Surrogate-model predictions for real and hypothetical materials (not simulated directly).

According to ML-r²SCAN, the (101̄2) facet of Ba₃O₂(O₂) (space group P6₃/mmc) has an ionization potential of 2.64 eV.

At the ML-r2SCAN+rVV10 level, the (100) surface of Nb3Ge2P3Se13 (space group P21) shows a surface energy of 0.16 J m⁻².